Learned estimates of DFT results (not first-principles results)

- AgIn₂NaSe₂S₂ (No. 9): ML-r2SCAN and r2SCAN+rVV10 optical anisotropy Δn 0.067
- Bi₂AgCu₂₁Ga₃ (No. 75): ML-DFT (r2SCAN) universal anisotropy index (5G_V/G_R + K_V/K_R − 6) 0.74
- ZrHf₂C₃ (No. 51): ML-DFT (r2SCAN) C11 499 GPa
- RuW₂Ge₂ (No. 12): ML-DFT (r2SCAN) CIELAB lightness 77.6